Output of a DFT surrogate for known or invented materials (not simulated directly).

At the ML-r²SCAN with HSE06's shift level, amorphous Zr60La28Hf12 oxynitride with 57% N (remark: a learned potential made the glass; this method failed a lab check) shows a predicted Tauc-plot optical bandgap of 2.91 eV.

According to ML-r²SCAN with HSE06's shift, Hf0.66Ba0.25Nb0.09Ox glass (remark: a learned potential made the glass; this method failed a lab check) has a predicted Tauc-plot optical bandgap of 4.85 eV.

According to ML-r²SCAN with HSE06's shift, amorphous Ge38S49Se13 (remark: a learned potential made the glass; this method failed a lab check) has a predicted Tauc-plot optical bandgap of 1.84 eV.

At the ML-r²SCAN with HSE06's shift level, amorphous Zr67Al20Si13 oxide (remark: a learned potential made the glass; this method failed a lab check) shows a predicted Tauc-plot optical bandgap of 5.30 eV.

At the ML-r²SCAN with HSE06's shift level, amorphous Pb75Ti14Si11 oxide (remark: a learned potential made the glass; this method failed a lab check) shows a predicted Tauc-plot optical bandgap of 3.06 eV.

At the ML-r²SCAN with HSE06's shift level, amorphous La46Hf32Y13Si9 oxide (remark: a learned potential made the glass; this method failed a lab check) shows a predicted Tauc-plot optical bandgap of 5.49 eV.

At the ML-r²SCAN with HSE06's shift level, Zn0.44Ga0.26W0.16In0.14Ox glass (remark: a learned potential made the glass; this method failed a lab check) shows a predicted Tauc-plot optical bandgap of 3.55 eV.

At the ML-r²SCAN with HSE06's shift level, As–Sb–S glass (7 at.% As, 19 at.% Sb and 74 at.% S) (remark: a learned potential made the glass; this method failed a lab check) shows a predicted Tauc-plot optical bandgap of 1.72 eV.

According to ML-r²SCAN with HSE06's shift, Si0.64B0.22Ca0.14Ox glass (remark: a learned potential made the glass; this method failed a lab check) has a predicted Tauc-plot optical bandgap of 7.14 eV.

According to ML-r²SCAN with HSE06's shift, Si0.59Al0.35P0.06Ox glass (remark: a learned potential made the glass; this method failed a lab check) has a predicted Tauc-plot optical bandgap of 6.67 eV.

At the ML-r²SCAN with HSE06's shift level, Si-Al-O-N glass (cation ratio Si:Al = 59:41, N/(N+O) = 0.5) (remark: a learned potential made the glass; this method failed a lab check) shows a predicted Tauc-plot optical bandgap of 5.09 eV.

At the ML-r²SCAN with HSE06's shift level, amorphous Si83P12Al5 oxide (remark: a learned potential made the glass; this method failed a lab check) shows a predicted Tauc-plot optical bandgap of 7.77 eV.